Estimates, from a fitted model

Columns: ML-estimated volume per atom [Å³]; ML-estimated ΔH_f [eV/atom]; ML-estimated total thermal conductivity [W/(m K)]; ML-estimated Debye characteristic temperature [K]
MgTa<sub>2</sub>Cr<sub>2</sub>O<sub>23</sub>, 16.4 -1.4 2.19 258
Ca<sub>3</sub>Al<sub>4</sub>Sn<sub>3</sub>H<sub>6</sub>, 17.7 -0.35 3.24 343
CsKS, 36 -1.3 0.90 163
Li3Ta2AsS11 (Cc), 21 -0.9 1.32 243
Mn<sub>2</sub>Si, 11.9 -0.33 9.2 554
Tl4V0.03Cr0.97I6, 38 -0.60 0.315 98.9
CuC<sub>6</sub>Te<sub>3</sub>N<sub>4</sub>H<sub>6</sub>, 15.0 0.16 2.18 204
Yb2Al19Co6, 15.2 -0.43 12.2 507
Ca<sub>2</sub>La<sub>2</sub>Nb<sub>2</sub>Ni<sub>3</sub>O<sub>13</sub>, 11.9 -2.8 1.93 470
CoH<sub>4</sub>CAsO<sub>4</sub>, 10.5 -0.9 1.68 318
GaCu<sub>6</sub>S<sub>4</sub>, 16.1 -0.38 1.09 292
Pr<sub>2</sub>Mn<sub>3</sub>Nd<sub>4</sub>Se<sub>12</sub>, 25 -1.8 1.04 225
RbCoPdF<sub>5</sub>, 15.2 -2.2 2.00 281
Li<sub>0.084</sub>Na<sub>0.616</sub>Ba<sub>0.3</sub>Nb<sub>0.8</sub>Ti<sub>0.2</sub>O<sub>3</sub>, 12.8 -2.9 1.39 459
lanthanum dichloride (#194), 28 -2.4 2.39 209
La<sub>2</sub>Mn<sub>3</sub>Sb<sub>4</sub>S<sub>12</sub>, 22 -1.0 0.83 251
SH10P6O2, 13.4 -0.31 2.07 254
ScB<sub>2</sub>HO<sub>5</sub> (#14), 9.7 -2.8 5.8 653
IrO3, 11.1 -0.60 28.8 430
H<sub>9</sub>ZnTe<sub>3</sub>SClO, 17.3 -0.45 1.03 173
EuTbS<sub>3</sub>O<sub>12</sub>, 13.2 -2.3 3.26 349
Cs2Mn2Si2O7 (P21/c), 16.9 -2.6 1.42 326
YbBr, 30 -1.8 1.68 167
Ta<sub>11</sub>H<sub>8</sub>, 11.5 -0.16 35.8 320